Compound, Symmetry, Case, Theory, Result
Cl₃LiRb₂, "Cc, no. 9", -, ML-r2SCAN+rVV10, electron band mass 0.45 m0
O₂Yb, "C2/m, no. 12", "(001) slab, from the bulk band edges", ML-HSE06, IP 6.90 eV